Learned estimates of DFT results for materials that may not exist (not simulated directly).

ML-r²SCAN run on CuInW2O8 (space group C2/c), (110) surface finished: IP = 5.54 eV
ML-r2SCAN+rVV10 with HSE06 band edges run on Bi4Cu3Tb3 (space group I-43d), V_Tb center (remark: further charges may be stable; 4f levels left out) finished: (0/-) level relative to the valence band maximum = 0.00 eV
ML-r²SCAN run on Sn3RhIr3Ge3Te6 (space group R-3), temperature: 300 finished: lattice contribution to the thermal conductivity at 300 K (directional average, single isotope per element, r2SCAN + BTE) = 4.9 W/mK
ML-r2SCAN+rVV10 run on MgAl2Ge2S6 (space group P1), (110) surface finished: surface energy = 0.51 J/m2